Crystal	Space group	Theory	DOS effective mass md* of the conduction band [m_0]
Na4CeIn3S8	R32	ML-r²SCAN	0.37
Ba3AcYS6	R-3c	ML-r2SCAN+rVV10	3.0
NaTiVS5	C2/c	ML-r²SCAN	1.75
Cs3Tm3NpS8	R-3m	ML-r2SCAN+rVV10	3.8
C26H36Cd2N2Se6	P-1	ML-r2SCAN+rVV10	5.5
CaB4S7	Pmn21	ML-r²SCAN	1.46
C12H16Cl2Li4Ni	P21/c	ML-r2SCAN+rVV10	7.7
Rb2SrCeSe4	P2/m	ML-r2SCAN+rVV10	29